Surrogate-model predictions

* Ce(111) on NiGe(111) (MnP structure): estimated r2SCAN+rVV10 (remark: this method has passed no lab check, and failed one on pairs that react) work of separation W_sep 2.9 J/m²
* cubic Mg2GeO4 (110)/orthorhombic CaZrO3 (001): estimated r2SCAN+rVV10 work of separation W_sep 2.9 J/m²
* hexagonal PtSb (10-10)/orthorhombic BaZnF4 (010): estimated r2SCAN+rVV10 (remark: this method failed a lab check: work of separation) work of separation W_sep 0.3 J/m²
* monoclinic Pt3Si (110)/hexagonal Mg (0001): estimated r2SCAN+rVV10 work of separation W_sep 3.3 J/m²
* orthorhombic W2C (010)/rhombohedral LaAlO3 (0001): estimated r2SCAN+rVV10 (remark: this method failed a lab check: work of separation) work of separation W_sep 2.2 J/m²
* cubic TaN (100)/orthorhombic TlF3 (010): estimated r2SCAN+rVV10 (remark: this method failed a lab check: work of separation) work of separation W_sep 4.7 J/m²
* TiSi2 (010) [Cmcm]/monoclinic BaBiO3 (010): estimated r2SCAN+rVV10 (remark: this method failed a lab check: work of separation) work of separation W_sep 3.5 J/m²
* hexagonal WN (0001)/rhombohedral Bi4Te3 (10-14): estimated r2SCAN+rVV10 (remark: this method failed a lab check: work of separation) work of separation W_sep 2.5 J/m²
* hexagonal LaZn5 (11-21)/rhombohedral PtCoO2 (0001): estimated r2SCAN+rVV10 work of separation W_sep 4.9 J/m²
* Cu (001) in contact with wurtzite-structured ZnO (11−20): estimated r2SCAN+rVV10 (remark: this method failed a lab check: a work of adhesion's change between two substrates) work of separation W_sep 1.5 J/m²
* tetragonal FePd (001)/cubic CdF2 (111): estimated r2SCAN+rVV10 (remark: this method failed a lab check: work of separation) work of separation W_sep 1.8 J/m²
* tetragonal La2BiO2 (101)/rhombohedral RbDyS2 (0001): estimated r2SCAN+rVV10 (remark: this method failed a lab check: work of separation) work of separation W_sep 0.6 J/m²
* 4H SiC (0001)A/rhombohedral AgScO2 (0001): estimated r2SCAN+rVV10 work of separation W_sep 2 J/m²
* tetragonal HfH2 (112)/tetragonal Nb5Si3 (100): estimated r2SCAN+rVV10 work of separation W_sep 3.1 J/m²
* Pnma SrNbO3(101) on Pm-3m TiRe(100): estimated r2SCAN+rVV10 work of separation W_sep 3.2 J/m²
* cubic ErSb (100)/triclinic In4Sn3O12 (001): estimated r2SCAN+rVV10 (remark: this method failed a lab check: work of separation) work of separation W_sep 1.7 J/m²